Estimates, from a fitted model

Columns: ML-estimated band gap [eV]; ML-estimated melting point T_m [K]; ML-estimated Debye temperature Θ_D [K]; ML-estimated elastic modulus E [GPa]; ML-estimated modulus of compression [GPa]
Sc6Tl4Hg9Te20 is 0.74, 1000, 135, 37.6, 28
Ge0.31TePb0.69 is 0.37, 970, 172, 52, 37
Tb2Ba0.92Zn0.08O4 is 4.63, 2200, 373, 156, 120
Na3Ag9(TaS4)4 is 2.59, 1000, 155, 23.7, 21
Nb0.05O3W0.95 is 2.74, 1600, 378, 166, 100
SrPO3F is 7.59, 1400, 403, 79, 63
V2Cd2BiBrO8 is 2.59, 1300, 284, 72, 71
Dy3Mg0.5SiS6.98Se0.02 is 2.68, 1600, 306, 89, 75
NiO0.99Se0.01 is 3.75, 2200, 594, 230, 190
AgBiCdS3 is 1.37, 1000, 188, 46.1, 47
Cd0.36Zn0.44Gd2.1Ag0.1Te4 is 1.13, 1400, 179, 51, 44
Ga3TeNO9 is 3.84, 1200, 403, 105, 90
BiTe0.5BrO0.5 is 0.98, 760, 137, 38.0, 31
Cu0.5GePb1.75S3.25O0.75 is 1.63, 1100, 205, 50, 41
CsAg3Te0.3S1.7 is 1.17, 1100, 153, 31.4, 35
SrPrNaSe3 is 2.87, 1500, 229, 59, 40